Task: estimate the ML-r2SCAN+rVV10 result for Ni(111) on a rock salt-structured TiC(110) substrate (remark: this method failed a lab check).
Answer: W$_{sep}$ 4.81 J m-2

Task: estimate the ML-r2SCAN+rVV10 result for Ca(001) on an ilmenite-structured ZnTiO$_3$(10$\bar{1}$4) substrate (remark: this method failed a lab check).
Answer: W$_{sep}$ 2.00 J m-2

Q: What does ML-r2SCAN+rVV10 give for K(110) on a lithium niobate-structured LiTaO$_3$(10$\bar{1}$0) substrate (remark: this method failed a lab check)?
A: The W$_{sep}$ is 0.63 J m-2.

Q: What does ML-r2SCAN+rVV10 give for Cd(0001) on a rock salt-structured NaCl(001) substrate (remark: this method failed a lab check)?
A: The W$_{sep}$ is 0.28 J m-2.

Q: What does ML-r2SCAN+rVV10 give for Mg(0001) on CaF2(110) (fluorite structure) (remark: this method failed a lab check)?
A: The W$_{sep}$ is 0.44 J m-2.

Task: estimate the ML-r2SCAN+rVV10 result for Fe(110) on a Sr-terminated orthorhombic perovskite-structured SrHfO$_3$(010) substrate (remark: this method failed a lab check).
Answer: W$_{sep}$ 1.24 J m-2

Q: What does ML-r2SCAN+rVV10 give for AgMg(110) on a β-YF3-structured YF$_3$(001) substrate (remark: this method failed a lab check)?
A: The W$_{sep}$ is 0.86 J m-2.

Q: What does ML-r2SCAN+rVV10 give for Ti(0001) on AlF3(11−20) (rhombohedral trifluoride structure) (remark: this method failed a lab check)?
A: The W$_{sep}$ is 1.42 J m-2.